triclinic Sr2ZrSn5Bi4Pb3O23 (1-11) surface [P-1] / ML-r2SCAN / surface energy γ: 0.92 J/m^2
K2Li4Lu4Se9 [C2/m], (11-3) surface / ML-r2SCAN / surface energy γ: 0.43 J/m^2
hexagonal zirconium(I) fluoride (ZrF) [P-62m], (21-30) surface plane / ML-PBEsol / surface energy γ: 1.06 J/m^2
orthorhombic Rh3Ge4Se4 (031) surface [Ibam] / ML-r2SCAN / surface energy γ: 0.84 J/m^2
orthorhombic Y5Co2Sb (001) surface [Fmmm] / ML-r2SCAN / surface energy γ: 0.82 J/m^2
Zr3NbC [Pmm2], (001) surface / ML-r2SCAN / surface energy γ: 1.88 J/m^2
cubic Sr8Ga12O24TeSe (211) surface [P-43m] / ML-r2SCAN / surface energy γ: 1.04 J/m^2
orthorhombic MgGaNOCl6 (110) surface [Ima2] / ML-r2SCAN / surface energy γ: 0.09 J/m^2
rhombohedral Ba2SrCoAu2F14 (10-11) surface [R3] / ML-r2SCAN / surface energy γ: 0.40 J/m^2
cubic Fe4Al4Ge (111) surface [Ia-3] / ML-r2SCAN / surface energy γ: 1.53 J/m^2
cubic In4GeTe4 (111) surface [Pa-3] / ML-r2SCAN / surface energy γ: 0.40 J/m^2
rhombohedral Pb3Ge10Te10S3 (2-1-16) surface [R3] / ML-r2SCAN+rVV10 / surface energy γ: 0.39 J/m^2
orthorhombic BaSrCuH4F (100) surface [Ama2] / ML-r2SCAN+rVV10 / surface energy γ: 0.61 J/m^2
orthorhombic RbSn3As3 (001) surface [Pnma] / ML-r2SCAN / surface energy γ: 0.23 J/m^2
cubic Zr2FeIr (100) surface [Fm-3m] / ML-PBEsol / surface energy γ: 2.29 J/m^2
rhombohedral Pd4BaP2 (0001) surface [R-3m] / ML-r2SCAN / surface energy γ: 0.90 J/m^2